Surrogate-model predictions

Crystal; Symmetry; System; Functional; Pairing energy ((Cr_Ge–vanadium_i)^{0} from Cr_Ge^{0} + vanadium_i^{0}, positive = bound) [eV]
zincblende Si0.5Ge0.5; F-43m; complex formed by vanadium at an interstitial site and a Cr-for-Ge substitution, alloy in an ordered configuration; ML-HSE06 hybrid DFT; 0.69